Machine-learning estimates, not calculations

{"compound": "low quartz (silicon dioxide)", "system": "Mg on the Si site neighboring Fe on the Si site", "method": "estimated HSE06", "binding energy Eb for Fe(Si)^{-} + Mg(Si)^{-} -> (Fe(Si)-Mg(Si))^{2-} (positive means attraction) [eV]": 0.13}
{"compound": "4H-carborundum", "system": "Li at an interstitial site neighboring F on the C site", "method": "surrogate HSE06", "binding energy Eb for F(C)^{+} + Li(i)^{+} -> (F(C)-Li(i))^{2+} (positive means attraction) [eV]": 0.57}
{"compound": "zinc-blende ZnS", "system": "Na at an interstitial site neighboring Ti on the Zn site", "method": "estimated HSE06", "binding energy Eb for Fermi level at the valence band maximum (positive means attraction) [eV]": -0.87}
{"compound": "monoclinic hafnium dioxide", "system": "Sn on the Hf site neighboring Lu on the Hf site", "method": "ML-HSE06", "binding energy Eb for Lu(Hf)^{-} + Sn(Hf)^{0} -> (Lu(Hf)-Sn(Hf))^{-} (positive means attraction) [eV]": 0.06}
{"compound": "rutile germanium oxide", "space_group": "P42/mnm", "system": "Ni at an interstitial site neighboring Si on the Ge site", "method": "ML-HSE06", "binding energy Eb for Si(Ge)^{0} + Ni(i)^{+} -> (Si(Ge)-Ni(i))^{+} (positive means attraction) [eV]": 0.09}
{"compound": "wurtzite gallium(III) nitride", "system": "Sb on the Ga site neighboring Fe on the Ga site", "method": "ML-estimated HSE06", "binding energy Eb for Fermi level at the conduction band minimum (positive means attraction) [eV]": 1}
{"compound": "CuAu-type As2GaIn", "system": "C at an interstitial site neighboring Y on the In site, ordered alloy", "method": "ML-HSE06", "binding energy Eb for Y(In)^{0} + C(i)^{0} -> (Y(In)-C(i))^{0} (positive means attraction) [eV]": 0.34}
{"compound": "HfZrO4", "space_group": "Pc", "system": "Ca on Hf's site next to Y on Hf's site, an ordered alloy", "method": "surrogate HSE06", "binding energy Eb for Ca(Hf)^{0} + Y(Hf)^{0} -> (Ca(Hf)-Y(Hf))^{0} (positive means attraction) [eV]": 0.61}
{"compound": "cubic gallium(III) arsenide", "system": "Ti on the Ga site neighboring Ag on the Ga site", "method": "ML-predicted HSE06", "binding energy Eb for neutral pair from neutral constituents (positive means attraction) [eV]": 0.87}
{"compound": "theta-aluminium oxide", "space_group": "C2/m", "system": "Mn at an interstitial site neighboring Lu on the Al site", "method": "surrogate HSE06", "binding energy Eb for Fermi level in the middle of the gap (positive means attraction) [eV]": 0.19}
{"compound": "zinc-blende gallium(III) phosphide", "system": "Na at an interstitial site neighboring Cu at an interstitial site", "method": "ML-estimated HSE06", "binding energy Eb for Fermi level in the middle of the gap (positive means attraction) [eV]": -0.17}
{"compound": "wurtzite aluminium nitride", "system": "Ni at an interstitial site neighboring H at an interstitial site", "method": "estimated HSE06", "binding energy Eb for H(i)^{+} + Ni(i)^{+} -> (H(i)-Ni(i))^{2+} (positive means attraction) [eV]": -0.48}
{"compound": "baddeleyite (zirconium oxide)", "system": "O interstitial neighboring Ca on the Zr site", "method": "estimated HSE06", "binding energy Eb for Ca(Zr)^{2-} + O(i)^{2-} -> (Ca(Zr)-O(i))^{4-} (positive means attraction) [eV]": -0.32}
{"compound": "wurtzite zinc(II) oxide", "space_group": "P63mc", "system": "Ti on the Zn site neighboring P on the O site", "method": "ML-estimated HSE06", "binding energy Eb for P(O)^{-} + Ti(Zn)^{2+} -> (P(O)-Ti(Zn))^{+} (positive means attraction) [eV]": 1.48}
{"compound": "diamond-cubic germanium", "system": "F at an interstitial site neighboring an Ag substitutional", "method": "estimated HSE06", "binding energy Eb for Ag(Ge)^{-} + F(i)^{-} -> (Ag(Ge)-F(i))^{2-} (positive means attraction) [eV]": 0.3}
{"compound": "c-indium sesquioxide", "system": "Ni on the In site neighboring N on the O site", "method": "ML-HSE06", "binding energy Eb for Fermi level at the conduction band minimum (positive means attraction) [eV]": -0.33}
{"compound": "c-elemental silicon", "system": "Cr substitutional neighboring a Be substitutional", "method": "ML-predicted HSE06", "binding energy Eb for Be(Si)^{2-} + Cr(Si)^{2+} -> (Be(Si)-Cr(Si))^{0} (positive means attraction) [eV]": 2}
{"compound": "rock-salt magnesia", "system": "Hf on the Mg site neighboring F on the O site", "method": "estimated HSE06", "binding energy Eb for neutral pair from neutral constituents (positive means attraction) [eV]": 0.74}
{"compound": "diamond (carbon)", "system": "N at an interstitial site neighboring a B substitutional", "method": "ML-predicted HSE06", "binding energy Eb for Fermi level at the valence band maximum (positive means attraction) [eV]": 2.15}
{"compound": "zinc-blende InP", "space_group": "F-43m", "system": "Se on P's site next to interstitial Mn", "method": "surrogate HSE06", "binding energy Eb for Se(P)^{+} + Mn(i)^{+} -> (Se(P)-Mn(i))^{2+} (positive means attraction) [eV]": -0.3}
{"compound": "rhombohedral lanthanum aluminum oxide", "system": "Cr at an interstitial site neighboring P on the La site", "method": "ML-predicted HSE06", "binding energy Eb for neutral pair from neutral constituents (positive means attraction) [eV]": 2.36}
{"compound": "monoclinic gallia", "system": "Mn at an interstitial site neighboring C on the O site", "method": "ML-predicted HSE06", "binding energy Eb for C(O)^{+} + Mn(i)^{2+} -> (C(O)-Mn(i))^{3+} (positive means attraction) [eV]": 0.68}
{"compound": "h-boron nitride", "space_group": "P63/mmc", "system": "Na at an interstitial site neighboring Mn at an interstitial site", "method": "surrogate HSE06", "binding energy Eb for Mn(i)^{0} + Na(i)^{-} -> (Mn(i)-Na(i))^{-} (positive means attraction) [eV]": 1.61}